Estimated by a model fitted to DFT

erbium(10-11) (P6<sub>3</sub>/mmc) deposited on palladium diarsenide (100) (Pa-3) by estimated r²SCAN+rVV10 → ideal work of separation 3.4 J m-2
tantalum carbide (100) (Fm-3m) deposited on LaCu<sub>2</sub>(10-10) (P6/mmm) by estimated r²SCAN+rVV10 → ideal work of separation 2.27 J m-2
silver indium telluride (110) (I-42d) deposited on zinc sulfide (110) (F-43m) by estimated r²SCAN+rVV10 → ideal work of separation 0.29 J m-2
titanium trialuminide (001) (I4/mmm) deposited on germanium(100) (Fd-3m) by estimated r²SCAN+rVV10 (remark: this method failed a lab check: work of separation) → ideal work of separation 3.05 J m-2
I-4 ZnIn2Se4(100) on P-4m2 Si3Ge(110) [diamond structure (100)] by estimated r²SCAN+rVV10 → ideal work of separation 1.18 J m-2
Co<sub>2</sub>MnGa(110) (Fm-3m) deposited on LaMg(111) (Pm-3m) by estimated r²SCAN+rVV10 → ideal work of separation 2.59 J m-2
BaAg<sub>5</sub>(10-10) (P6/mmm) deposited on trivanadium silicide (111) (Pm-3n) by estimated r²SCAN+rVV10 → ideal work of separation 2.64 J m-2
sodium(100) (Im-3m) deposited on yttrium hexaboride (111) (Pm-3m) by estimated r²SCAN+rVV10 → ideal work of separation 0.79 J m-2
I4/mmm MoSi2(101) on P63/mmc NiAs(10-11) by estimated r²SCAN+rVV10 → ideal work of separation 2.65 J m-2
iridium monosilicide (011) (Pnma) deposited on barium tungstate (101) (I4<sub>1</sub>/a) by estimated r²SCAN+rVV10 (remark: this method failed a lab check: work of separation) → ideal work of separation 0.8 J m-2
CuAu(101) deposited on B-ended aluminium diboride-type titanium diboride (0001) by estimated r²SCAN+rVV10 (remark: this method has passed no lab check, and failed one on pairs that react) → ideal work of separation 3.31 J m-2
titanium aluminide (101) deposited on rock salt-type niobium carbide (110) by estimated r²SCAN+rVV10 (remark: this method has passed no lab check, and failed one on pairs that react) → ideal work of separation 4.14 J m-2
palladium diarsenide (100) (Pa-3) deposited on barium orthoplumbate (001) (I4/mmm) by estimated r²SCAN+rVV10 (remark: this method failed a lab check: work of separation) → ideal work of separation 1.62 J m-2
titanium hydride (101) (I4/mmm) deposited on yttrium scandate (110) (Pnma) by estimated r²SCAN+rVV10 (remark: this method failed a lab check: work of separation) → ideal work of separation 1.35 J m-2
P63/mmc Dy(10-10) on R-3 CaSnO3(01-12) by estimated r²SCAN+rVV10 (remark: this method failed a lab check: work of separation) → ideal work of separation 2.91 J m-2
SrHg(100) (Pm-3m) deposited on iridium(100) (Fm-3m) by estimated r²SCAN+rVV10 → ideal work of separation 3.41 J m-2